Estimates for ideal, clean interfaces

[estimated r2SCAN+rVV10] P-3m1 CaCd2P2 (10-11)/I-42m Cu2CdGeSe4 (001): ideal work of separation = 0.7 J/m^2
[estimated r2SCAN+rVV10] P4/mmm CoPt (001)/Pm-3m SrTiO3 (100) (remark: this method failed a lab check: work of separation): ideal work of separation = 3 J/m^2
[estimated r2SCAN+rVV10] CuZn (110) on an Al-terminated 312 MAX-type Ti3AlC2 (0001) substrate (remark: this method has passed no lab check, and failed one on pairs that react): ideal work of separation = 2.6 J/m^2
[estimated r2SCAN+rVV10] Fm-3m YP (100)/P-4m2 Ga2AsP (001) [zincblende (100)] (remark: this method failed a lab check: work of separation): ideal work of separation = 1.3 J/m^2
[estimated r2SCAN+rVV10] Pnma Ru2Si (001)/Fm-3m Rh (110): ideal work of separation = 4.5 J/m^2
[estimated r2SCAN+rVV10] P63/mmc PdTe (10-10)/R-3m KPrO2 (10-14) (remark: this method failed a lab check: work of separation): ideal work of separation = 0.5 J/m^2
[estimated r2SCAN+rVV10] Fm-3m Au (110)/Pmn21 Cu2CdGeS4 (010) (remark: this method failed a lab check: work of separation): ideal work of separation = 0.9 J/m^2
[estimated r2SCAN+rVV10] Pm-3m PaIr3 (111)/P41212 SiO2 (101) (remark: this method failed a lab check: work of separation): ideal work of separation = 2.9 J/m^2